Estimated by a model fitted to DFT

hexagonal Mo$_2$GaC (0001) deposited on orthorhombic GeSe (001) by ML-r2SCAN+rVV10 (remark: this method failed a lab check: work of separation) -> work of separation (WoS) 2.86 J m-2
P4132 Ta3Al2C(100) on P42/mnm IrO2(110) by ML-r2SCAN+rVV10 -> work of separation (WoS) 4.48 J m-2
tetragonal Pt$_2$Si (112) deposited on orthorhombic Bi$_2$MoO$_6$ (100) by ML-r2SCAN+rVV10 (remark: this method failed a lab check: work of separation) -> work of separation (WoS) 0.96 J m-2
Sc (0001) on N-ended MoN (11$\bar{2}$0) (δ-MoN structure) by ML-r2SCAN+rVV10 (remark: this method has passed no lab check, and failed one on pairs that react) -> interfacial cleavage energy 5.61 J m-2